crystal	space group	method	average sound speed v_avg [km/s]
N2 P1 Pb1 Tl4	P-6m2	ML-DFT (r2SCAN)	1.2
In6 Mo1 Nb1	P4/mmm	ML-DFT (r2SCAN)	2.8
B1 Sb4 Th5	I222	ML-r2SCAN+rVV10	2.4
C5H5ClMgSe3O2	P21/c	ML-r2SCAN+rVV10	1.9
Cd3In2Se6	R3	ML-DFT (r2SCAN)	1.8
Cl1 Cs1 O5 Se1 U1	P2₁/c	ML-DFT (r2SCAN)	1.6
Mg3 O9 Sn1 Zr2	P-3m1	ML-DFT (r2SCAN)	4.8
Ga2 O4 Sr1	Pna2₁	ML-DFT (r2SCAN)	3.1
V2Zn6In3W6O32	I4/mmm	ML-r2SCAN+U	3.6
As1 Nb9 O25	I-4	ML-DFT (r2SCAN)	4.6
As1 Li2 P1 Zn2	I4₁md	ML-DFT (r2SCAN)	3.5
Cs4Zr2Ge3O12	R-3c	ML-DFT (r2SCAN)	3.2
Mo3 Ta4 Zr4	C2/m	ML-DFT (r2SCAN)	2.5
Al1 As1 S3	C2/m	ML-r2SCAN+rVV10	2.3
Ca1 Nb1 Sn1	P4/nmm	ML-DFT (r2SCAN)	2.6
Sb1 Se1	C2/m	ML-r2SCAN+rVV10	1.6
C1 Hf1 Sn1 V1	P6₃mc	ML-DFT (r2SCAN)	3.4
F6 Li1 Sn1	R-3	ML-DFT (r2SCAN)	2.3
Ru2 Si3 Ta9 V6	P6₃/mmc	ML-DFT (r2SCAN)	3.4
Cu8 O21 S3 Zn16	P1	ML-DFT (r2SCAN)	2.9
Ag2 Al2 Y1	P4/nmm	ML-DFT (r2SCAN)	2.6
Pr4Ta5Ge4O22	P-3	ML-r2SCAN+U	2.9
Pb1 Se3 Te1	Pnma	ML-r2SCAN+rVV10	1.6
MnBeRuO6	P42nm	ML-r2SCAN+U	5.0